Surrogate-model predictions

{"formula": "beta-Ga₂O₃", "case": "Be–K defect pair (Be_Ga–Kᵢ)", "xc": "ML-HSE06 hybrid DFT", "binding energy E_b for Be_Ga× + Kᵢ• → (Be_Ga-Kᵢ)• (positive = bound) [eV]": 0.54}
{"formula": "4H-SiC", "sg": "P63mc", "case": "O on C's site next to Pt on C's site", "xc": "ML-estimated HSE06 hybrid DFT", "binding energy E_b for E_F at the CBM (positive = bound) [eV]": 1.46}
{"formula": "diamond cubic Si", "sg": "Fd-3m", "case": "Au on Si's site next to interstitial N", "xc": "ML-predicted HSE06 hybrid DFT", "binding energy E_b for Au_Si× + Nᵢ× → (Au_Si-Nᵢ)× (positive = bound) [eV]": 1.46}
{"formula": "wurtzite AlN", "sg": "P6₃mc, no. 186", "case": "Ga–Sn defect pair (Ga_Al–Sn_Al)", "xc": "surrogate HSE06 hybrid DFT", "binding energy E_b for Ga_Al× + Sn_Al• → (Ga_Al-Sn_Al)• (positive = bound) [eV]": 0}